Surrogate-model predictions (not calculations):

When Cu₃PSe₄ (010) covered by YSb (100) is calculated with ML-r2SCAN+rVV10 (remark: this method failed a lab check), the work of separation is 0.66 J/m².
When the TiSb₂ (101)/InSe (0001) [P6₃/mmc] contact is calculated with ML-r2SCAN+rVV10 with HSE06 band edges (remark: this method failed a lab check), the electron barrier is -0.13 eV.
When Y₆Be₃Fe₂Si₂₄ [Pmn2₁, no. 31] is calculated with ML-DFT-r2SCAN, the plasma frequency is 2.39 eV.
When a Tm₂Ru(011) slab [Pnma, no. 62] is calculated with ML-DFT-r2SCAN, the work function is 2.93 eV.
We ran ML-DFT-r2SCAN on a Mg₃Al₂P₄(001) slab [P4̄2m, no. 111] and found that its ionization energy is 4.31 eV.
When the V₂C (110)/Bi₂OS₂ (001) contact is calculated with ML-r2SCAN+rVV10 with HSE06 band edges (remark: this method failed a lab check), the electron barrier is -0.34 eV.
When a GaF₃ (011̄2)/HfS₃ (001) junction is calculated with ML-r2SCAN+rVV10 with HSE06 band edges, the valence offset (film less substrate) is -6.14 eV.
When InSe (0001) [P6₃/mmc] covered by PtCoO₂ (011̄2) is calculated with ML-r2SCAN+rVV10 (remark: this method failed a lab check), the work of separation is 0.50 J/m².